Ba4SrPt intermetallic [P21/m, no. 11] was studied in ML-DFT (r2SCAN), where its ρ_calc equals 4.34 g/cm3.